Estimates for ideal, clean interfaces

When MgSiN2(100) (β-NaFeO2 type) with a NiAl(110) overlayer is calculated with surrogate r²SCAN+rVV10 (remark: this method failed its lab check), the work of separation (WoS) is 1.81 J/m2. When Fm-3m Ir(111) on Pca21 HfO2(110) is calculated with surrogate r²SCAN+rVV10 (remark: this method failed a lab check: work of separation), the work of interfacial separation is 1.96 J/m2. We ran surrogate r²SCAN+rVV10 on P3_121 AlAsO4(0001) grown on P-3m1 HfS2(0001) and found that its work of interfacial separation is 0.28 J/m2. When I4/m Nb5Se4(110) on Fm-3m Au(110) is calculated with surrogate r²SCAN+rVV10, the work of interfacial separation is 1.38 J/m2. We ran surrogate r²SCAN+rVV10 on I4/mcm Ba3SiO5(001) grown on R-3m NaRhO2(10-14) and found that its work of interfacial separation is 0.75 J/m2. We ran surrogate r²SCAN+rVV10 on TiSi(210) (FeB type) with an Ir(111) overlayer (remark: this method has passed no lab check, and failed one on pairs that react) and found that its work of separation (WoS) is 4.64 J/m2. We ran surrogate r²SCAN+rVV10 on P4/mmm NbRu(111) grown on Fm-3m Au(100) and found that its work of interfacial separation is 3.54 J/m2. When I4_1/amd YSi2(101) grown on F-43m GaAs(110) is calculated with surrogate r²SCAN+rVV10 (remark: this method failed a lab check: work of separation), the work of interfacial separation is 1.31 J/m2. When Pm-3m YPd3(100) grown on I-43m Ca4Al6O13(100) is calculated with surrogate r²SCAN+rVV10 (remark: this method failed a lab check: work of separation), the work of interfacial separation is 1.57 J/m2. When P-6m2 LiPd(10-10) grown on Pm-3m SrTl(111) is calculated with surrogate r²SCAN+rVV10, the work of interfacial separation is 2.13 J/m2. We ran surrogate r²SCAN+rVV10 on Y2SiO5(001) (X2 oxyorthosilicate type) with a Ga(010) overlayer (remark: this method failed a lab check: a work of adhesion's change between two substrates) and found that its work of separation (WoS) is 0.92 J/m2. We ran surrogate r²SCAN+rVV10 on F-43m ZrCoBi(100) grown on P4mm BaTiO3(100) and found that its work of interfacial separation is 1.92 J/m2.